Machine-learning estimates, not calculations

| compound | symmetry | system | functional | activation energy for migration [eV] |
|---|---|---|---|---|
| SiC | P63mc | Be migration by the interstitial mechanism, 4H, charge 0 | ML-r2SCAN | 1.91 |